Predictions of a model fitted to DFT (not calculations):

At the ML-r²SCAN+U shifted to the HSE06 gap level, cubic K2PaBi3P6O24 (space group P23) shows a ν_d of 31.